Estimates, from a fitted model

Columns: ML-estimated band gap [eV]; ML-estimated volume per atom [Å³/atom]; ML-estimated point of fusion [K]; ML-estimated enthalpy of formation [eV/atom]
Eu1 H3 Rb1 (Pm-3m), 2.14, 19.69, 896, -0.51
Al1 Rb1 S2, 4.57, 27.2, 1269, -1.57
Ir₀.₄₉W₀.₅₁S₂ (P6₃/mmc), 1.29, 18.28, 1413, -0.57
Ge1 Rb1 S4 Sm1 (P2₁), 3.13, 26.6, 1282, -1.48
Mo0.16W0.84Se0.56O1.44, 1.38, 13.86, 1728, -1.62
K2 Se3 Sn1 (Pnma), 2.19, 32.8, 895, -1.02
KTmS0.4Se1.6, 3.23, 27.4, 1722, -2.01
Sr₃C₀.₅₅₂N₀.₃₆₈O₀.₀₆Sb, 0.97, 29.2, 1632, -0.91
HfS1.6Se0.4, 1.73, 22.9, 1710, -1.73
Cl6 Na2 O18 Pt1, 3.38, 14.35, 460, -0.36
I2 Ni3 O10 Se4 (C2/m), 3.23, 15.65, 1004, -0.90
Cs₂NaSb₀.₁In₀.₉Cl₆, 4.05, 29.6, 892, -1.93
Ba1 O3 Pt1, 1.90, 14.78, 1713, -1.79
As1 Cd2 P3 Sn2, 0.97, 25.7, 1025, -0.18
Ba1 Br1 O2 Ru1 (I4/mmm), 1.35, 19.09, 1371, -1.93
In1 P2 S6 Tl1, 2.50, 23.8, 928, -0.49
Ge2Mg0.06Te0.94Se, 0.74, 25.4, 819, -0.23
La₁.₇Nd₀.₃O₃, 5.18, 17.17, 2405, -3.74
As1 H5, 6.71, 12.83, 158, 0.14
Br6 Rb2 Se1, 2.05, 32.4, 875, -1.03
O1 Se14 Y10, 2.05, 24.6, 1771, -2.27
Ag2 Ba2 Mn1 O2 Se2, 1.28, 20.2, 1465, -1.68
Co2 O5 P1, 2.37, 11.02, 1522, -1.87
CsFe₁.₉₈Mg₀.₀₂Se₃, 0.66, 27.9, 1099, -0.76
Cd1 Hf1 Se3, 1.40, 25.0, 1374, -1.16
Ho₃In₁.₇La₀.₃Ga₃O₁₂, 4.25, 12.78, 2050, -2.90
Ba₁.₉₂Sn₀.₀₈ZnS₅, 2.60, 25.8, 1310, -1.51
Sn₂SbSe₀.₃₅S₁.₆₅I₃, 1.56, 33.1, 676, -0.40
Ca1.9Ba0.1ZnP2, 1.77, 22.6, 1615, -1.08
CeGa₀.₀₆B₀.₉₄N₂, 2.95, 12.40, 2100, -1.55
Ag₁.₆Hg₁.₂₅Ge₀.₆₈₆Si₀.₂₉₄Se₄, 1.31, 25.0, 937, -0.27
Cl5 Cs1 Zn2, 5.99, 28.8, 620, -1.71